Estimates, from a fitted model

For each compound: ML-estimated volume per atom V₀ [Å³ per atom]; ML-estimated enthalpy of formation [eV per atom]; ML-estimated characteristic Debye temperature [K]; ML-estimated thermal conductivity [W/(m K)]; ML-estimated compression modulus [GPa]
Sr2Ru3Bi4O12 is 14.0, -1.59, 294, 1.6, 100
BaGd2PdS5 (P4/mbm) is 23, -1.94, 262, 1.2, 72
Ca0.15Ba4.85Bi3 is 44, -1.05, 138, 0.65, 28
Ba2Lu0.99Gd0.01RuO6 is 14.3, -2.77, 414, 3.3, 140
AlGe0.5C19.5BrF14 is 14.1, -0.86, 216, 2.6, 11
ordered Ge0.75Si0.25O2 is 12.7, -2.26, 429, 7.3, 55
MnCeBSbO7 is 12.0, -2.60, 444, 3.4, 130
CuH7C2Se3NO8 is 11.0, -0.73, 283, 1.5, 26